Properties predicted by machine learning for materials that may not exist (not first-principles results).

Within ML-r2SCAN meta-GGA, the (100) Hf6In2N surface in Fm-3m is found to have a work function of 3.78 eV.

Within ML-r2SCAN meta-GGA, the (210) NpSi2 surface in I4_1/amd is found to have a work function of 3.91 eV.

Within ML-r2SCAN meta-GGA, the (111) surface of PbSe2 in Fm-3m is found to have a work function of 5.04 eV.

the (332) Sr5Y16Si2Ge8Pt8 surface in I4/mcm was studied in ML-DFT (PBEsol), where its work function equals 3.20 eV.